Estimates, from a fitted model

Columns: ML-estimated band gap [eV]; ML-estimated Young's modulus [gigapascals]; ML-estimated atomic volume [Å³ per atom]; ML-estimated formation enthalpy [eV atom⁻¹]
Zn0.8Co0.2S: 2.72 80 19.55 -0.91
Sc2ZnS3O: 2.40 110 17.99 -2.21
Al2Zn3Ag2Ge6O19: 3.86 110 13.00 -2.00
VAgS2: 0.70 80 17.02 -0.76
CdLiSb: 0.62 59 24.1 -0.44
CsCa0.9Ba0.1I3: 5.10 17 45.6 -1.88
Pr3.2Gd0.8Ga6O15: 4.60 170 12.68 -2.89
Sn0.94Pt0.06O2: 3.55 260 11.80 -1.90
Na5.52K0.48Si2Se7: 2.88 26 26.2 -1.12
CsSn0.47W1.53O6: 3.58 80 15.92 -2.26
tetragonal BeAg2GeSe4 (I-4): 1.97 53 22.6 -0.40
tetragonal Sn0.792Zn1.16Cr0.198Cu1.72Se4 (I-4): 1.09 63 22.9 -0.50
Y0.99Er0.01ZnAsO: 1.91 100 17.31 -2.00
Rb2AgBi0.17P0.83Br6: 2.27 21 32.9 -1.13
NaY2TaO4.8Se1.2: 2.57 110 15.45 -3.05
Si0.25Ge0.75O2: 5.74 90 12.71 -2.26
Mg3P1.92As0.08: 1.71 80 21.5 -0.83
Ba7Li2Co3SnS13: 1.63 60 24.8 -1.65
CsPr0.6Nd0.4S2: 3.37 60 31.1 -2.09
PrP2IO9: 4.74 80 13.97 -2.36
ordered AgCd0.5Mg1.5AlTe4: 2.26 40 31.0 -0.67
Pr0.92Gd0.08TlS3: 1.75 52 25.3 -1.33
In4SiC4: 1.37 140 16.25 0.40
BaCe2O4: 3.01 120 17.34 -3.58
BaAsH10Se3O5: 3.00 23 13.30 -0.99
Cd0.41Hg0.59Se: 0.66 42 28.3 -0.42
cubic LiCaP (F-43m): 2.24 100 19.80 -1.19
AgRe2Ga6CO18: 3.15 100 12.59 -1.84
BiOBr0.65I0.35: 1.93 54 22.2 -1.12
Li0.94Mn0.06SbO3: 3.16 170 10.76 -1.92
AlSb0.94W0.06I6: 1.99 13 42.8 -0.53
cesium hexabromoselenate(IV): 2.19 18 34.1 -1.08